Predictions of a model fitted to DFT

We ran ML-HSE06 hybrid DFT on C4H7I2NS2 [Cc, monoclinic] and found that its estimated band gap is 3.0 eV.
When B16 Lu3 Nb1 Ru1 V3 [Pm, monoclinic] is calculated with ML-HSE06 hybrid DFT, the estimated band gap is 0.0 eV.